Machine-learning estimates, not calculations

Cmcm ZrGe2(021) on Pm-3m KMgH3(110) / estimated r2SCAN+rVV10 (remark: this method failed a lab check: work of separation) / work of separation: 0.96 J/m²
F-43m CdS(100) on P-1 Nb2Se9(001) / estimated r2SCAN+rVV10 / work of separation: 0.28 J/m²
film of pentatitanium trisilicide (10-10) on VTc (110) / estimated r2SCAN+rVV10 / work of separation: 5.49 J/m²
film of bismuth (0001) on Ir4Si5 (001) / estimated r2SCAN+rVV10 / work of separation: 1.08 J/m²